Q: What does ML-HSE06 hybrid DFT give for the point defect Sc_Sr in O₉Se₂Sr₃ (C2/c) (remark: further charges may be stable)?
A: The donor level (+/0) above Ev is 3.0 eV.

Task: estimate the ML-r2SCAN with HSE06 band edges result for H on O's site in ScBO3 (R-3c) (remark: further charges may be stable).
Answer: donor level (+/0) above Ev 5.1 eV